None of the values below was calculated or measured; each is a machine-learned estimate of what the named method would yield. Some random noise has been added.

Method: ML-r2SCAN; property: segregation energy (energy change on moving the dopant from inside the semiconductor to its most stable interface site); structure: Zr at an interstitial site at the interface of Si(001) with an overlayer of PdSn3 (relaxed from COD 1536193) (remark: an idealized interface); value: -2.2 eV.
We consider the H_i defect at the interface of Si(001) with an overlayer of YGe (CrB type) (remark: an idealized interface), for which the ML-r2SCAN interface segregation energy is -1.8 eV.
Going by ML-r2SCAN, the segregation energy (energy change on moving the dopant from inside the semiconductor to its most stable interface site) for an interstitial Au atom placed at the ErSi (CrB type)-on-SiGe(001) interface (remark: an idealized interface) should be about -3.8 eV.
Applied to interstitial Ni at the interface that Si(111) forms with Fe3Si (D03) (remark: an idealized interface), ML-r2SCAN gives the segregation energy as about -2.1 eV.
Property: solute segregation energy (energy with the dopant at its preferred interface site less that with it in the semiconductor); system: one Mn atom in an interstitial position at the junction of Gd and Si(001) (remark: an idealized interface); ML-r2SCAN value: -2.60 eV.
The table lists the ML-r2SCAN segregation energy (negative when the best interface site is more stable than a site inside the semiconductor) for one Se atom in place of a host Si atom where Zr5Ge3 meets SiGe(110) (remark: an idealized interface) as -2.8 eV.
The ML-r2SCAN number for the best-site segregation energy (interface minus semiconductor interior) of the TaV2/Si(110) heterointerface hosting Be at a site normally held by Si (remark: an idealized interface) is -1.83 eV.
Question: For P at a site normally held by Si at the interface between LuSi and SiGe(001) (remark: an idealized interface), what is the interfacial segregation energy (energy at the preferred interface site, taking the semiconductor interior as zero) in ML-r2SCAN? Answer: -0.3 eV.
What does ML-r2SCAN give for the interfacial dopant segregation energy of the Co_i defect at the boundary between Si(001) and a film of HfMo2 (relaxed from COD 1522747) (remark: an idealized interface)? -2.2 eV.
Density functional theory with ML-r2SCAN puts the interfacial segregation energy for Ga substituting for Si sitting between the ZrGe2 (C49) film and the SiGe(001) surface (remark: an idealized interface) at about -0.8 eV.
Method: ML-r2SCAN; property: bulk-to-interface segregation energy; structure: the In-on-Si substitution at the boundary between Si(111) and a film of Zr2Cu (relaxed from COD 1524981) (remark: an idealized interface); value: -1.19 eV.
Within the ML-r2SCAN approximation, the interfacial segregation energy for the LaSe/Si(111) interface with the N interstitial (remark: an idealized interface) takes the value -2.9 eV.
When Na at an interstitial site located at the Si(110)/ZrVSi boundary (remark: an idealized interface) is treated with ML-r2SCAN, the best-site segregation energy (interface minus semiconductor interior) is -0.4 eV.
